Approximate values: calculated results with some random noise added.

Turning to Co migration by the vacancy mechanism in TaN (P-6m2, WC-type, on Ta's site, paired with a vacancy of Ta), the approximate r2SCAN top of the highest hop in which the guest moves amounts to 1.2 eV.
Note that the approximate HSE06 top of the highest hop in which the guest moves for the N–vacancy pair moving on the O sublattice in β-Ga2O3 (charge state +1) is about 2.41 eV.
For reference, the approximate r2SCAN top of the highest hop in which the guest moves for the Ru–vacancy pair moving on the Rh sublattice in fcc Rh is 1.4 eV.
The approximate HSE06 prediction for the top of the highest hop in which the guest moves of the In–vacancy pair moving on the Ga sublattice in wurtzite GaN (charge state -3) is 1.37 eV.
The table lists the approximate r2SCAN top of the highest hop in which the guest moves for Co migration by the vacancy mechanism in TiC (Fm-3m, rock-salt, on Ti's site, paired with a vacancy of Ti) (remark: The search reached its limit of time before it had tried every likely hop, so a lower path is likelier than usual; The C atoms round a vacancy of Ti can bond to each other in many ways, of which a search meets only some) as 6.8 eV.
Approximate r2SCAN | the Ag–vacancy pair moving on the Ta sublattice in bcc Ta | top of the highest hop in which the guest moves | 1.1 eV
Turning to the C–vacancy pair moving on the O sublattice in α-quartz GeO2 (charge state -2), the approximate HSE06 top of the highest hop in which the guest moves amounts to 3.10 eV.
For vanadium migration by the vacancy mechanism in TiN (Fm-3m, rock-salt, on Ti's site, paired with a vacancy of Ti), we find the approximate r2SCAN top of the highest hop in which the guest moves to be 3.77 eV.
The approximate r2SCAN result for the top of the highest hop in which the guest moves of the Be–vacancy pair moving on the B sublattice in zinc-blende BN (charge state -4) (remark: The guest and the vacancy have formal charges of one sign, so they may repel, and be kept together only by the definition) is 2.4 eV.
System: the Mg–vacancy pair moving on the Ga sublattice in wurtzite GaN (charge state -4) (remark: The guest and the vacancy have formal charges of one sign, so they may repel, and be kept together only by the definition); functional: approximate HSE06; top of the highest hop in which the guest moves: about 1.6 eV.
For the Re–vacancy pair moving on the Co sublattice in hcp Co, approximate r2SCAN gives the top of the highest hop in which the guest moves as about 0.63 eV.
For the Cl–vacancy pair moving on the S sublattice in zinc-blende ZnS (charge state +3) (remark: The guest and the vacancy have formal charges of one sign, so they may repel, and be kept together only by the definition), we find the approximate HSE06 top of the highest hop in which the guest moves to be 1.16 eV.
Approximate r2SCAN top of the highest hop in which the guest moves for the Co–vacancy pair moving on the Ti sublattice in rock-salt TiN (remark: The lowest form has the vacancy as far from the guest as the definition allows, so they may repel, and be kept together only by the definition): about 1.7 eV.
Here the top of the highest hop in which the guest moves for Zn migration by the vacancy mechanism in GaAs (F-43m, zinc-blende, on Ga's site, paired with a vacancy of Ga, charge -4) (remark: The guest and the vacancy have formal charges of one sign, so they may repel, and be kept together only by the definition) is given by approximate HSE06 as about 1.79 eV.
Note that the approximate r2SCAN top of the highest hop in which the guest moves for the Al–vacancy pair moving on the Ag sublattice in fcc Ag is about 0.9 eV.
If approximate HSE06 is used for O migration by the vacancy mechanism in GaN (P63mc, wurtzite, on N's site, paired with a vacancy of N, charge +2) (remark: The guest and the vacancy have formal charges of one sign, so they may repel, and be kept together only by the definition), the resulting top of the highest hop in which the guest moves is 3.93 eV.
Property: top of the highest hop in which the guest moves; system: Ga migration by the vacancy mechanism in TiO2 (P42/mnm, rutile, on Ti's site, paired with a vacancy of Ti, charge -5) (remark: The guest and the vacancy have formal charges of one sign, so they may repel, and be kept together only by the definition); approximate r2SCAN value: about 1.91 eV.
Question: For the Ga–vacancy pair moving on the Ag sublattice in fcc Ag, what is the top of the highest hop in which the guest moves in approximate r2SCAN? Answer: about 0.09 eV.
